Surrogate-model predictions

| Formula | Space group | System | Theory | Migration barrier [eV] |
|---|---|---|---|---|
| V12FePt3 | Pmmm | Pt migration by the interstitial mechanism, path: the easiest | ML-r2SCAN on a learned potential's paths | 1.1 |
| trigonal Hf2Te | P3m1 | vacancy-mediated Te self-diffusion, path: the easiest | ML-r2SCAN on a learned potential's paths | 2.0 |
| orthorhombic Cu3PI4 | Pmn21 | vacancy-mediated Cu self-diffusion, ion charge: 1, path: the easiest | ML-HSE06 on a learned potential's paths | 0.4 |
| Lu(SeO3)F | P21/c | F migration by the interstitial mechanism, charge: -1, path: the easiest | ML-r2SCAN on a learned potential's paths | 0.4 |
| PbTiO3 | Fm-3m | Pb migration by the vacancy mechanism, charge: 2, path: the easiest | ML-HSE06 on a learned potential's paths | 2.9 |
| orthorhombic LAO | Pnma | vacancy-mediated O self-diffusion, ion charge: -2, path: the easiest | ML-HSE06 on a learned potential's paths | 0.5 |
| monoclinic La4CuO7 | C2/m | vacancy-mediated La self-diffusion, ion charge: 3, path: the easiest | ML-r2SCAN on a learned potential's paths | 2.1 |
| tetragonal Ba13B66 | P4/mmm | interstitial Ba diffusion, path: the easiest | ML-r2SCAN on a learned potential's paths | 1.5 |
| orthorhombic stannous chloride | Pnma | interstitial Cl diffusion, ion charge: -1, path: the easiest | ML-HSE06 on a learned potential's paths | 0.1 |
| orthorhombic NiSrO2 | Pmc21 | vacancy-mediated Ni self-diffusion, ion charge: 2, path: the easiest | ML-HSE06 on a learned potential's paths | 1.8 |
| orthorhombic HfTiSnO6 | Pmn21 | vacancy-mediated Sn self-diffusion, ion charge: 2, path: the easiest | ML-HSE06 on a learned potential's paths | 2.5 |
| monoclinic Sr2Bi2O5 | P21/c | vacancy-mediated Sr self-diffusion, ion charge: 2, path: the easiest | ML-r2SCAN on a learned potential's paths | 1.2 |
| triclinic SrNbO4 | P-1 | vacancy-mediated Sr self-diffusion, ion charge: 2, path: the easiest | ML-r2SCAN on a learned potential's paths | 1.5 |
| monoclinic Cu3V4Se8 | Cm | vacancy-mediated Cu self-diffusion, path: the easiest | ML-r2SCAN+rVV10 on a learned potential's paths | 0.5 |
| rhombohedral TiVC | R-3m | vacancy-mediated vanadium self-diffusion, path: the easiest | ML-r2SCAN on a learned potential's paths | 2.5 |
| monoclinic Cu2MgZrO4 | P2/m | vacancy-mediated Zr self-diffusion, ion charge: 1, path: the easiest | ML-r2SCAN on a learned potential's paths | 2.0 |